Q: What does ML-r2SCAN give for monoclinic Zn2TiBa4Ge3O14 (Cm)?
A: The c-axis electron effective mass is 0.66 m0.